These calculated values have been blurred a little, so none is exact

Compound & Symmetry & Case & Method & Remark & Result \\
\hline
YOF & R-3m & Mn migration by the interstitial mechanism, rhombohedral, charge +2, unpaired electrons: 5 & approximate r2SCAN meta-GGA & In r2SCAN the search met a form with two or more host atoms on other elements' sites, 2.6 eV under the path's top & migration barrier within the (0 0 1) plane 3.12 eV \\
hafnium(IV) oxide (HfO2) & Pca21 & Ar diffusing interstitially, polar orthorhombic, neutral & approximate r2SCAN meta-GGA & - & energy barrier for migration along [1 0 0] 1.78 eV \\
La2O3 & P-3m1 & Cl migration by the vacancy mechanism, hexagonal, on O's site, paired with a vacancy of O, charge +3 & approximate r2SCAN meta-GGA & The guest and the vacancy have formal charges of one sign, so they may repel, and be kept together only by the definition; In r2SCAN a form with the empty site further from the guest, or the host further rearranged, lies up to 0.2 eV below the lowest compact form & migration barrier within the (0 0 1) plane 1.45 eV \\
germanium (Ge) & Fd-3m & V_Ge-mediated Bi_Ge diffusion, diamond-cubic, -2 charge state, unpaired electrons: 1 & approximate HSE06 hybrid DFT & At the lowest form or the saddle a carrier is only weakly bound, and spreads over much of the supercell; The program warned of excitonic_instability at the lowest form or on the highest hop, so an electronic state may not be the lowest & migration barrier for 3D percolation 1.09 eV \\
nickel disilicide (NiSi2) & Fm-3m & N diffusing interstitially, fluorite-type & approximate r2SCAN meta-GGA & The final single points moved r2SCAN's barrier by +0.14 eV, so it depends on the k-points, or on which electronic state a run finds & migration barrier for 3D percolation 0.03 eV \\
strontium titanium trioxide (SrTiO3) & I4/mcm & As diffusing interstitially, tetragonal, +3 charge state & approximate r2SCAN meta-GGA & At the highest saddle the closed shell isn't the lowest electronic state & migration barrier for 3D percolation 1.96 eV \\
aluminium arsenide (AlAs) & F-43m & B diffusing interstitially, zinc-blende, -1 charge state & approximate r2SCAN meta-GGA & - & migration barrier for 3D percolation 0.29 eV \\
HfSiO4 & I41/amd & He migration by the interstitial mechanism, zircon-type, charge 0 & approximate r2SCAN meta-GGA & - & energy barrier for migration along [0 0 1] 0.16 eV \\
GaAs & F-43m & Sn migration by the interstitial mechanism, zinc-blende, charge +2 & approximate r2SCAN meta-GGA & - & migration barrier for 3D percolation 0.89 eV \\
diindium trioxide (In2O3) & Ia-3 & V_In-mediated Be_In diffusion, bixbyite, -4 charge state & approximate r2SCAN meta-GGA & The guest and the vacancy have formal charges of one sign, so they may repel, and be kept together only by the definition & migration barrier for 3D percolation 1.91 eV \\